The numbers that follow are not calculations or measurements: all are machine-learned estimates of what the specified method would give. Some random noise has been added.

This section concerns interstitial Li at the buried interface of ZrGe2-covered Si(001) (remark: an idealized interface), whose interface segregation energy (lowest-energy interface site minus semiconductor bulk site) in ML-predicted r2SCAN is -0.6 eV.
As for Si on a host lattice site at the plane of contact between Ni3Ge and Ge(110) (remark: an idealized interface), the segregation energy (best interface site versus semiconductor bulk, negative values favour pile-up) with ML-predicted r2SCAN comes out at -0.6 eV.
This section concerns the Cu_i defect in the interfacial region of amorphous Zr0.9Y0.1O1.95/Si(001) (remark: an idealized interface; a learned potential made the glass), whose best-site segregation energy (interface minus semiconductor interior) in ML-predicted r2SCAN is -0.3 eV.
ML-predicted r2SCAN | an interstitial N atom at the Sc3Si5/Si(001) interface (remark: an idealized interface) | segregation energy (negative when the best interface site is more stable than a site inside the semiconductor) | about -2.3 eV
The ML-predicted r2SCAN functional places the segregation energy (dopant energy at the best interface site minus that inside the semiconductor) for an interface between Pd (fcc) and Si(001) containing one Ti atom in an interstitial position (remark: an idealized interface) at -1.7 eV.
Evaluating the bulk-to-interface transfer energy (dopant energy at the best interface site minus that in the semiconductor) for Si at a site normally held by Ge at the junction of Be and Ge(110) (remark: an idealized interface) with ML-predicted r2SCAN gives 0.0 eV.
Here the interface segregation energy for one Sn atom in place of a host Ge atom at the interface of PtGe2 (CaCl2 type) on Ge(001) (remark: an idealized interface) is given by ML-predicted r2SCAN as -0.44 eV.
Within ML-predicted r2SCAN, the segregation energy (best interface site versus semiconductor bulk, negative values favour pile-up) for the ZrH/Si(110) interface with the Co interstitial (remark: an idealized interface) comes to -2.4 eV.
With the ML-predicted r2SCAN functional, the interfacial segregation energy (energy at the preferred interface site, taking the semiconductor interior as zero) for one Nb atom in an interstitial position at the plane of contact between YRh5 and Si(110) (remark: an idealized interface) works out to -2.3 eV.
Result for an interstitial Mo atom at the interface of Co on SiGe(110) (remark: an idealized interface), ML-predicted r2SCAN level, best-site segregation energy: -2.62 eV.
With exchange and correlation described by ML-predicted r2SCAN, the bulk-to-interface segregation energy for an interface between Na and Si(001) containing Ag at an interstitial site (remark: an idealized interface) is -2.34 eV.
ML-predicted r2SCAN | Ag at an interstitial site sitting between the YGe film and the Si(001) surface (remark: an idealized interface) | segregation energy | about -1.9 eV
[ML-predicted r2SCAN] The interfacial segregation energy (energy at the preferred interface site, taking the semiconductor interior as zero) for Re on Si(110) with the Al interstitial at the interface (remark: an idealized interface) is -2.24 eV.
With exchange and correlation described by ML-predicted r2SCAN, the dopant segregation energy (best interface site relative to the semiconductor interior, negative if the interface is preferred) for Hf at an interstitial site at the Gd/Si(001) interface (remark: an idealized interface) is about -2.2 eV.
Here the bulk-to-interface segregation energy for the HfN/Si(110) heterointerface hosting N occupying one Si site (remark: an idealized interface) is given by ML-predicted r2SCAN as about -2.1 eV.
For the interface segregation energy (referenced to the dopant inside the semiconductor, negative if the best interface site attracts it) of Mg on the Si sublattice at the Zr3Au/Si(110) interface (remark: an idealized interface), ML-predicted r2SCAN yields about -3.1 eV.
As for an interstitial Au atom at the interface of TiB on Si(110) (remark: an idealized interface), the interfacial dopant segregation energy with ML-predicted r2SCAN comes out at -2.6 eV.
